Estimated by a model fitted to DFT

Zn(0001) on LiTaO3(10−10) (lithium niobate structure)
functional: ML-r²SCAN+rVV10
remark: this method failed a lab check: a work of adhesion's change between two substrates
work of separation: 0.5 J/m2

cubic niobium monoxide (100) on a monoclinic Ni₃Sn₄(100) substrate
functional: ML-r²SCAN+rVV10
work of separation: 3.3 J/m2